Output of a DFT surrogate for real and hypothetical materials (not simulated directly).

CsBiP2O7 [C2]; ML-HSE06 hybrid DFT; predicted electronic band gap 5.48 eV
glassy W<sub>12</sub>Si<sub>4</sub>Se<sub>84</sub>; ML-r²SCAN+rVV10 (remark: a learned potential made the glass); mass density 4.59 g cm⁻³
Hg<sub>2</sub>Zn<sub>2</sub>BeTe<sub>5</sub> [Pm, monoclinic], temperature: 300; ML-r²SCAN+rVV10; direction-averaged phonon thermal conductivity of the isotopically pure crystal at room temperature from the Boltzmann transport equation with r2SCAN 1.18 W/(m K)
HgIn<sub>2</sub>Be<sub>2</sub>Te<sub>3</sub>Se<sub>3</sub> [Cc, monoclinic], Te self-interstitial (Te<sub>i</sub>), optimal growth conditions for forming the defect; ML-r²SCAN+rVV10 with HSE06 band edges (remark: further charges may be stable); midgap formation energy 2.21 eV
Pt<sub>2</sub>MoTi<sub>3</sub> (100) surface [Cmmm, orthorhombic]; ML-r2SCAN meta-GGA; work function Φ 4.42 eV
cubic CdS(100) with a CoCr<sub>2</sub>O<sub>4</sub>(100) overlayer; ML-r²SCAN+rVV10 (remark: this method failed a lab check); ideal work of separation (W<sub>sep</sub>) 1.91 J m⁻²
GaN channel with an amorphous Ge<sub>0.4</sub>Sn<sub>0.6</sub>O<sub>2</sub> dielectric; ML-r²SCAN with hybrid band edges (remark: a learned potential made the glass; this method failed a lab check); conduction band offset (Sn<sub>0.6</sub>Ge<sub>0.4</sub>O<sub>2</sub> minus GaN) -0.74 eV
BaNiSi3 [I4mm]; ML-r2SCAN meta-GGA; intrinsic resistivity at 300 K 25.3 μΩ-cm
VAlSe<sub>4</sub> (100) surface [I4<sub>1</sub>/amd, tetragonal]; ML-r2SCAN meta-GGA; ionization potential 5.95 eV
glassy P<sub>3</sub>W<sub>64</sub>Se<sub>33</sub>; ML-r²SCAN+rVV10 (remark: a learned potential made the glass); Young's modulus 101 GPa
Au<sub>7</sub>Sb<sub>3</sub> (001) surface [Immm, orthorhombic]; ML-r2SCAN meta-GGA; specific surface energy 0.45 J m⁻²
CsMgScSe2S [P21/m]; ML-r²SCAN+rVV10; predicted electronic band gap 2.17 eV